Output of a DFT surrogate for materials that may not exist (not simulated directly)

When melt-quenched amorphous WO₃-Nb₂O₅ (molar ratio 73.4:26.6) is calculated with ML-r2SCAN+rVV10 (remark: a learned potential made the glass), the energy of formation from the elements is -2.4 eV atom⁻¹. We ran ML-r2SCAN+U on the (001) surface of NiTcSb2O6 in C2/c (from the bulk band edges) and found that its E_vac − E_VBM is 5.1 eV. We ran ML-r2SCAN+rVV10 on neutral V_Pb in lead(IV) sulfide in No. 72 (Pb-rich conditions) and found that its defect formation enthalpy ΔH_f is 1.9 eV. We ran ML-r2SCAN+U on ZnNi2(VO4)2 in P21/c (at 300 K) and found that its isotope-pure lattice thermal conductivity (LTC) is 4 W/mK. When single-layer arsenene supported on Cu₃Au(111) is calculated with ML-r2SCAN+rVV10, the rigid work of separation is 1.1 J m⁻². When barium dissolved at low concentration in gold is calculated with ML-r2SCAN meta-GGA, the enthalpy of solution from the pure element is -0.3 eV. When the crystalline Mo₃AlN₄/a-ZrO₂ interface, interfacial oxygen 2 nm⁻² is calculated with ML-r2SCAN meta-GGA (remark: a learned potential made the glass; this method failed a lab check), the Φ_m,eff is 4.1 eV. We ran ML-r2SCAN meta-GGA on amorphous Fe38Co41B15Zr6 (remark: a learned potential made the glass; the modulus is about 15% above a fully relaxed glass's) and found that its Young's modulus (Y) is 161 GPa. We ran ML-r2SCAN+U on Ca₂MnRhO₆ in No. 11 and found that its predicted band gap is 0.0 eV. We ran ML-r2SCAN meta-GGA on Sc₅Sb₄ in No. 87 and found that its bulk elastic modulus is 58 GPa. We ran ML-r2SCAN meta-GGA on the HfC/AlP(110) metal-semiconductor junction and found that its specific interface energy γ_i is 1.1 J m⁻². When manganese hexafluorozirconate in No. 225 is calculated with ML-r2SCAN+U, the effective mass of electrons is 10 m_0. When Ca₃GeN₃F in No. 15 is calculated with ML-r2SCAN meta-GGA, the effective mass of electrons is 0.4 m_0. When Pm3̄n Nb₃Au(100) covered by Fd3̄m LaRh₂(100) is calculated with ML-r2SCAN+rVV10 (remark: this method failed a lab check), the interfacial work of separation is 4.3 J m⁻². When a (100)-oriented Sr₂GeSb₂ surface in No. 14 is calculated with ML-r2SCAN+rVV10, the E_vac − E_VBM is 3.5 eV. When melt-quenched amorphous Hf₅₆Si₄₄ (1.629 g/cm3) is calculated with ML-r2SCAN+rVV10 (remark: a learned potential made the glass), the Young's modulus (Y) is 125 GPa. When Tb3ReB7 in Cmcm is calculated with ML-r2SCAN meta-GGA, the bulk elastic modulus is 178 GPa. We ran ML-r2SCAN+rVV10 with HSE06 band edges on Sᵢ in Zn₅Se₄S in No. 119 (remark: further charges may be stable) and found that its donor level (0/+1) above E_v is 0.3 eV. When amorphous Li58Si42 oxide is calculated with ML-r2SCAN with HSE06's shift (remark: a learned potential made the glass; this method failed a lab check), the predicted Tauc gap is 6.3 eV. We ran ML-r2SCAN+rVV10 on P4/nmm SnO(001) covered by Pmmn Cu₃Al(100) (remark: this method failed a lab check) and found that its interfacial work of separation is 1.0 J m⁻². We ran ML-r2SCAN+rVV10 on amorphous Sn35Ge30W20Ag15 oxide (remark: a learned potential made the glass) and found that its volumetric mass density is 5.9 g cm⁻³. When AgNi(BF4)F2 in P1 is calculated with ML-r2SCAN meta-GGA, the ε_s is 5.3. We ran ML-DFT (PBEsol) on Ra₈La₆Cd₄Sn₃BiSb₃ in No. 1 and found that its heat of formation is -0.6 eV atom⁻¹. When a-Fe₈₄Bi₁₂Si₄ is calculated with ML-r2SCAN meta-GGA (remark: a learned potential made the glass), the volumetric mass density is 8.2 g cm⁻³.